Within ML-r²SCAN, CdRuTeO6 (P-31c) is found to have a largest gap in the phonon spectrum of 54 cm^-1.